Values estimated by a neural network for materials that may not exist (not first-principles results)

1. orthorhombic palladium mercury sulfide PdHg<sub>31</sub>S<sub>32</sub> (Immm): ML-HSE06 predicted energy band gap 0.39 eV
2. C26H20N2 (C2): ML-HSE06 predicted energy band gap 3.20 eV
3. monoclinic Tl<sub>2</sub>AuCdScTe<sub>4</sub> (Cm): ML-HSE06 predicted energy band gap 1.01 eV
4. HfTi2O6 (C2/m): ML-evGW0 predicted energy band gap 5.15 eV
5. monoclinic C<sub>8</sub>H<sub>5</sub>LiO<sub>4</sub> (P2<sub>1</sub>/c): ML-HSE06 predicted energy band gap 3.59 eV
6. Rb3Sc3USe8 (R-3m): ML-HSE06 predicted energy band gap 2.19 eV
7. monoclinic UO<sub>2</sub>(SeO<sub>4</sub>) (P2<sub>1</sub>/c): ML-HSE06 predicted energy band gap 4.40 eV
8. Rb2CeOs2Cl6F8 (P2): ML-HSE06 predicted energy band gap 1.61 eV